Properties predicted by machine learning for real and hypothetical materials:

Q: What does an ML model of a dielectric-dependent hybrid+SOC give for the NaTaO₃/SrSn₀.₂₅Ti₀.₇₅O₃ interface (substrate: CaTiO₃(001)) (remark: this method failed a lab check)?
A: The ΔE_v (NaTaO₃ relative to SrSn₀.₂₅Ti₀.₇₅O₃) is -0.39 eV.

Q: What does ML-r2SCAN+rVV10 give for the α-cristobalite-structured SiO₂(111)/Hf(0001) interface (remark: this method failed a lab check)?
A: The reversible work per unit area to separate the interface into two free surfaces is 1.91 J/m2.

Task: estimate the ML-r2SCAN+rVV10 result for a dilute solid solution of silicon in C in P6₃/mmc.
Answer: E_sol relative to the pure solute element 4.62 eV

Task: estimate the ML-r2SCAN with HSE06 band edges result for Ti replacing Y in Y₂TeS₂ in Immm (remark: further charges may be stable).
Answer: ε(+/0) − E_v 1.21 eV